{"compound": "Fm-3m VN(100) on R-3m NaTmS2(10-11)", "method": "ML-r2SCAN+rVV10 with HSE06 band edges", "remark": "this method failed a lab check; 4f levels left out", "φ_Bn [eV]": 0.77}
{"compound": "cubic AuZn(100)/ferroelectric orthorhombic ZrO2(100) Schottky contact", "method": "ML-r2SCAN+rVV10 with HSE06 band edges", "remark": "this method failed a lab check", "φ_Bn [eV]": 0.97}
{"compound": "hexagonal Dy(0001)/trigonal GeO2(10-10) Schottky contact", "method": "ML-r2SCAN+rVV10 with HSE06 band edges", "remark": "this method failed a lab check; 4f levels left out", "φ_Bn [eV]": 0.29}
{"compound": "trigonal Co2AlSi2(0001)/antifluorite K2Te(111) Schottky contact, lattice match 2", "method": "ML-r2SCAN+rVV10 with HSE06 band edges", "remark": "this method failed a lab check", "φ_Bn [eV]": 2.03}